# Approximate values from a learned model for possibly hypothetical materials (not first-principles results)

TiPtGe [F-43m, #216], Al<sub>Ge</sub> by ML-DFT-HSE06 (remark: further charges may be stable) -> transition level above valence band (0/-1) 0.03 eV
In0.625Ga0.375As/Al0.5Ga0.5As0.1875Sb0.8125 on InAs0.75Sb0.25(001) by ML-HSE06 + spin-orbit coupling (remark: this method failed a lab check) -> electron barrier from the first layer into the second 1.13 eV
Ir(111) contact to single-layer SnSe<sub>2</sub> by ML-r2SCAN+rVV10 with HSE06 band edges (remark: this method failed a lab check) -> electron barrier 0.11 eV
Sc(0001)/PbO(001) stack by ML-r2SCAN+rVV10 with HSE06 band edges -> electron barrier 0.30 eV
Y<sub>4</sub>Pd<sub>4</sub>O<sub>11</sub> [P1, #1] by ML-DFT-r2SCAN -> energy of formation -2.29 eV/atom
Ge in Pd at 400 K by ML-DFT-r2SCAN -> free energy of segregation to grain boundaries -0.63 eV
Lu2NiAl [Fm-3m] by ML-DFT-r2SCAN -> energy of formation -0.39 eV/atom
junction between Ca<sub>0.5</sub>Sr<sub>0.5</sub>TiO<sub>3</sub> and Ca<sub>0.5</sub>Ba<sub>0.5</sub>TiO<sub>3</sub> on K<sub>0.5</sub>Na<sub>0.5</sub>NbO<sub>3</sub>(001) by an ML model of a dielectric-dependent hybrid + spin-orbit coupling (remark: this method failed a lab check) -> electron barrier from the first layer into the second -0.18 eV
Zr3Y on amorphous HfSiO4 by ML-DFT-r2SCAN (remark: a learned potential made the glass; this method failed a lab check) -> effective work function 3.75 eV
In0.5Ga0.5As0.875P0.125/Si0.1875Ge0.8125 on Ge(110) by ML-HSE06 + spin-orbit coupling (remark: this method failed a lab check) -> hole barrier from the first layer into the second -0.27 eV
V<sub>3</sub>B<sub>2</sub>/c-BN(110) Schottky contact by ML-r2SCAN with HSE06 band edges (remark: this method failed a lab check) -> electron barrier 3.07 eV
Ta4Mo3Ir [Pmmm], (001) surface by ML-DFT-r2SCAN -> adsorption energy of Cl by r2SCAN -2.43 eV
Ba3Si2P4 [C2/c], at 300 K by ML-r2SCAN+rVV10 -> isotopically pure lattice thermal conductivity 1.57 W/(m K)
La<sub>18</sub>Ge<sub>15</sub>Sb<sub>10</sub>Se<sub>12</sub>O<sub>13</sub> [R-3m, #166] by ML-DFT-HSE06 -> predicted band gap 0.68 eV
V<sub>3</sub>WN<sub>4</sub> [P-6m2, #187] by ML-DFT-r2SCAN -> energy of formation -1.08 eV/atom
LaYCu<sub>2</sub>O<sub>2</sub>S<sub>2</sub> [P4mm, #99], S vacancy (Vac<sub>S</sub>) diffusion, ion charge: 2, path: the easiest by ML-HSE06 on a learned potential's paths -> migration barrier 0.79 eV
Ca2Cu4Ga3Si [P-4m2] by ML-DFT-r2SCAN -> energy of formation -0.33 eV/atom
magnesium pyrophosphate [C2/m, #12], F<sub>O</sub> by ML-DFT-HSE06 (remark: further charges may be stable) -> transition level above valence band (+1/0) 4.82 eV
a-Al<sub>0.53</sub>Hf<sub>0.26</sub>Si<sub>0.21</sub>O<sub>1.74</sub> by ML-r2SCAN+rVV10 (remark: a learned potential made the glass) -> formation energy -3.29 eV/atom
cubic PtP<sub>2</sub>(110) grown on orthorhombic Bi<sub>2</sub>GeO<sub>5</sub>(100) by ML-r2SCAN+rVV10 (remark: this method failed a lab check) -> work of separation 1.59 J/m²
Ni3SnO6 [Cm], (010) surface by ML-DFT-r2SCAN -> surface energy 1.46 J/m2
La<sub>8</sub>CuRh<sub>5</sub> [I-4, #82] by ML-DFT-r2SCAN -> predicted band gap 0.00 eV
In2O3 [P1], (011) surface by ML-r2SCAN+U+rVV10 -> ionization energy 6.49 eV
Zn4GaPt7 [P3m1] by ML-DFT-r2SCAN -> plasma energy in r2SCAN 5.53 eV